Learned estimates of DFT results for possibly hypothetical materials:

Calculations on CeCuSSe$_2$Sr (Cmcm, no. 63) with ML-r²SCAN+rVV10 and r²SCAN yield an electron polaron binding of 47 meV.
With ML-r2SCAN, we obtain for Mg$_2$O$_6$SrW (I4$_1$/acd, no. 142) an electron polaron binding of 317 meV.
With ML-r2SCAN, we obtain for O$_3$SeSi (Pnma, no. 62) an electron polaron binding of 207 meV.
With ML-r2SCAN, we obtain for KLiO$_2$ (Cmme, no. 67) an electron polaron binding of 226 meV.
With ML-r2SCAN, we obtain for As$_2$BaGeO$_8$ (C2/m, no. 12) an electron polaron binding of 140 meV.
Calculations on AgGaO$_8$Si$_3$ (P$\bar{1}$, no. 2) with ML-r2SCAN yield an electron polaron binding of 156 meV.
With ML-r2SCAN, we obtain for Ca$_2$HoO$_6$Ta (P2$_1$/c, no. 14) an electron polaron binding of 219 meV.
With ML-r2SCAN, we obtain for Al$_2$Ca$_2$S$_7$Si (Cmcm, no. 63) an electron polaron binding of 79 meV.
Calculations on La$_4$Mg$_3$O$_{15}$Pr$_2$Zn$_3$ (R$\bar{3}$, no. 148) with ML-r2SCAN yield an electron polaron binding of 232 meV.
Calculations on K4Na2Ge9O12 (Immm) with ML-r2SCAN yield an electron polaron binding of 126 meV.
With ML-r2SCAN, we obtain for calcium metaantimonate (C2/m, no. 12) an electron polaron binding of 117 meV.
Calculations on Cs12Si3P2O20 (P1) with ML-r²SCAN+rVV10 and r²SCAN yield an electron polaron binding of 141 meV.
Calculations on Al$_5$PSb$_4$ (C2, no. 5) with ML-r²SCAN+rVV10 and r²SCAN yield an electron polaron binding of 7 meV.
Calculations on Ag$_6$Ge$_4$MgS$_{12}$ (C2, no. 5) with ML-r2SCAN yield an electron polaron binding of 16 meV.
With ML-r2SCAN, we obtain for Cs$_2$GeS$_3$ (Cc, no. 9) an electron polaron binding of 85 meV.
Calculations on O$_6$PrSbSr$_2$ (P2$_1$/c, no. 14) with ML-r2SCAN yield an electron polaron binding of 144 meV.
With ML-r²SCAN+rVV10 and r²SCAN, we obtain for S$_2$TlY (R$\bar{3}$m, no. 166) an electron polaron binding of 72 meV.
With ML-r2SCAN, we obtain for K3Ba6Mg3I3O20 (Fm-3m) an electron polaron binding of 129 meV.
Calculations on CuY5Te4S4 (P-42m) with ML-r²SCAN+rVV10 and r²SCAN yield an electron polaron binding of 32 meV.
Calculations on BaGd$_2$O$_5$Zn (I4/mcm, no. 140) with ML-r2SCAN yield an electron polaron binding of 158 meV.
Calculations on KBa2IO6 (Fm-3m) with ML-r2SCAN yield an electron polaron binding of 139 meV.
With ML-r2SCAN, we obtain for Cu2CdVTeS3 (Cm) an electron polaron binding of 22 meV.
With ML-r2SCAN, we obtain for OSe$_4$SnSr$_3$ (P3, no. 143) an electron polaron binding of 38 meV.
Calculations on Cd2ZrO4 (Fddd) with ML-r2SCAN yield an electron polaron binding of 90 meV.